| Compound | Symmetry | Method | Remark | Result |
|---|---|---|---|---|
| InP/In0.5Ga0.5P on GaAs(110) | - | ML-HSE06+SOC | this method failed a lab check | conduction band step from InP to In0.5Ga0.5P 0.3 eV |
| non-crystalline (La2O3)0.8(Na2O)0.2 | - | ML-r²SCAN | a learned potential made the glass | static dielectric constant 23 |
| Ba7Cl2F12 | P-6 | ML-HSE06 | - | ε_inf 2.5 |
| BMoO4F | P21/c | ML-r²SCAN | without LO-TO splitting | highest-frequency Γ mode without LO–TO splitting 1316 1/cm |